compound & symmetry & system & method & remark & result \\
\hline
CaNiO$_{10}$Pt$_{4}$ & P$\bar{1}$ & - & ML-DFT-r2SCAN & - & static permittivity 10.9 \\
BaGeN$_{2}$ & Pna2$_{1}$ & (110) face & ML-DFT-r2SCAN & - & ionization energy 2.37 eV \\
SiAs2Se4 & Cm & - & ML-DFT-r2SCAN & - & hole mass 0.44 m_e \\
Ti(0001) on YF3(111) (β-YF3 structure) & - & - & ML-r2SCAN+rVV10 with HSE06 band edges & - & electron barrier 3.09 eV \\
Tl(0001) in contact with B-type pentoxide-structured Ta$_{2}$O$_{5}$(111) & - & - & ML-r2SCAN+rVV10 & this method failed a lab check & work of separation 0.45 J/m² \\
BaBiO$_{3}$(20$\bar{1}$) on top of 6H SiC(0001)A, fit 4 & - & - & ML-r2SCAN+rVV10 with HSE06 band edges & - & valence offset (film less substrate) 0.55 eV \\
Ga$_{4}$Pt$_{5}$Sr & P4/mmm & - & ML-DFT-r2SCAN & - & shear modulus 42.1 GPa \\
largely disordered BaZr electrode on a-HfO$_{2}$ & - & - & ML-DFT-r2SCAN & a learned potential made the glass & unrelaxed work of separation 2.96 J/m² \\